Surrogate-model predictions

H-phase Ti2AlN(0001)/orthorhombic HfSi(001) interface | estimated r2SCAN+rVV10 | W_sep 3.7 J/m^2